According to ML-r²SCAN, YPdMg [P-62m] has an absorption cross section per unit volume of a small sphere in water from 700 to 1350 nm of 5.2 μm²/μm³. According to ML-r²SCAN, Rh2SiTe [Pmmn] has an imaginary part of the interband dielectric function at 1 eV of 24. According to ML-r²SCAN, RbSb(SeO4)2 [R32] has a VB1–VB2 splitting of 1.15 eV. According to ML-r2SCAN+U, AgNd2W3O12 [P-1] has an elastic stiffness C33 of 156 GPa.